Estimated by a model fitted to DFT

ML-estimated r2SCAN+rVV10 predicts that zinc fluoride (100) covered by Pt₃Si (10-1) (remark: this method failed a lab check: work of separation) has a work of separation of 0.6 J/m².